Surrogate-model predictions

compound & space group & case & theory & remark & result \\
\hline
m-HfO2 & - & As on O's site next to a vacancy of Hf & ML-estimated HSE06 & - & binding energy of the pair in charge state +3 8.46 eV \\
wurtzite GaN & - & Zr on Ga's site next to interstitial Cu & estimated HSE06 & - & binding energy (positive if they attract) (Fermi level at the valence band's top) -0.81 eV \\
4H-SiC & P63mc & interstitial manganese beside titanium at a carbon site & estimated HSE06 & - & fixed-charge binding energy (q = +1) 0.93 eV \\
baddeleyite (ZrO2) & - & substitutional Sn on the Zr sublattice paired with Ti substituting for Zr & estimated HSE06 & shallow levels aren't counted & transition level for 0/-1 relative to the VBM 3.76 eV \\
HfZrO4 & Pc & Al_Zr-F_i complex, an ordered alloy & estimated HSE06 & - & binding energy (positive if they attract) (Al_Zr(0) + F_i(0) → Al_Zr–F_i(0)) 1.46 eV \\
Al2O3 & C2/m & migration of interstitial chromium, θ-phase, charge +1 & surrogate HSE06 & - & rate-limiting migration barrier 0.4 eV \\